Surrogate-model predictions

- theta-Al2O3 (C2/m), one Ga atom in place of a host Al atom directly beside Y at a site normally held by Al: ML-estimated HSE06 complex binding energy for total charge +1 0.04 eV
- β-Ga2O3 (C2/m), 1NN complex of the Zr_Ga substitutional defect with a single F atom replacing O: ML-estimated HSE06 binding energy (positive if they attract) (Fermi level at mid-gap) -0.62 eV
- monoclinic HfO2 (P21/c), nearest-neighbour pair of the P_O substitutional defect and La on the Hf sublattice: ML-estimated HSE06 binding energy of the complex formed via La_Hf(-1) + P_O(+5) → La_Hf–P_O(+4) 1.66 eV